{"compound": "MoCo3Ni3", "space_group": "I-4", "method": "ML-r2SCAN meta-GGA", "plasma energy ħω_p [eV]": 2.9}
{"compound": "Sr2CuAu6Al", "space_group": "C2/m", "method": "ML-r2SCAN meta-GGA", "plasma energy ħω_p [eV]": 4.3}